ML-r2SCAN shifted to the HSE06 gap gives BiLa2Al(CrO3)4 [Cc] a photon energy hν at the 1 per micron onset of direct absorption of 3.73 eV.